Note: every value here is a machine-learned estimate of the named method's result; none was calculated or measured. Some random noise has been added.

The table lists the estimated r2SCAN relaxed work of separation (impurity left on the energetically preferred surface) for the V(110)/MgAl2O4(001) (spinel structure) boundary decorated with B at a dose of 1.0e15 cm^-2 (remark: not checked against measurements) as 0.3 J/m².
The energy of segregation (dopant at the optimal interface site minus dopant in the semiconductor) obtained with estimated r2SCAN for a single As atom replacing Si at the junction of HfGe2 and Si(110) (remark: an idealized interface) is -1.3 eV.
For reference, the estimated r2SCAN interface segregation energy (lowest-energy interface site minus semiconductor bulk site) for the Al_i defect placed at the Mg-on-SiGe(001) interface (remark: an idealized interface) is -3.4 eV.
We consider the C interstitial in the first coordination shell of a single H interstitial in quartz-type GeO2, for which the estimated HSE06 pair binding energy (energy of the isolated neutral defects minus that of the neutral pair) is 3.4 eV.
The table lists the estimated r2SCAN relaxed adhesion energy (work per area to split the interface, minimized over which surface keeps the impurity) for an interface holding an amount of F equivalent to 1/4 ML between NiAl(110) and WSi2(001) (molybdenum disilicide structure) (remark: not checked against measurements) as 1.31 J/m².
The entry for the first-neighbour pair formed by a single Pd interstitial and W at a site normally held by Y in Y2O3 (Ia-3) (remark: all defects neutral) records the estimated HSE06 binding energy as about 1.6 eV.
Based on estimated HSE06, the binding energy (neutral pair relative to its separate neutral parts, positive if bound) for a complex of Sn at a site normally held by Zn and Cl on the Se sublattice at nearest-neighbour separation in ZnSe (F-43m) is estimated at 1.6 eV.
Modelling the nearest-neighbour pair of the Mo-on-W substitution and Se occupying one S site in monolayer WS2 with estimated HSE06, one finds that the pair binding energy (neutral charge states, negative if unbound) is 0.4 eV.
The estimated HSE06 result for the pairwise binding energy of the 1NN complex of In occupying one Si site with Nb at an interstitial site in Si (Fd-3m) (remark: all defects neutral) is 1.7 eV.
The estimated HSE06 value of the pair binding strength (energy by which the neutral pair lies below its separate neutral constituents) for germanium containing Hf at an interstitial site and substitutional Fe on the Ge site as nearest neighbours is 2.3 eV.
Density functional theory with estimated r2SCAN puts the energy of segregation (dopant at the optimal interface site minus dopant in the semiconductor) for a substitutional N atom at an interface site in the PtIn2 (relaxed from COD 9009697)/Ge(110) stack (remark: an idealized interface) at -2.1 eV.
The separation energy per unit area (after relaxation, impurity kept on the side that minimizes the energy) that estimated r2SCAN assigns to the W(110)/Si-ended 312 MAX-type Ti3SiC2(0001) interface after the addition of 1/3 ML of C (remark: not checked against measurements) is 3.7 J/m².
For the relaxed work of separation (impurity left on the energetically preferred surface) for the K(110)-on-calcium hexaboride-type YB6(111) interface carrying 12.5 atoms of S per square nanometre (remark: this method has passed no lab check, and failed one on pairs that react), the estimated r2SCAN+rVV10 value is 0.83 J/m².
If you need the pairwise binding energy for a pair of adjacent defects in Ge comprising Cd on the Ge sublattice and substitutional Cu (remark: all defects neutral), estimated HSE06 gives about 0.6 eV.
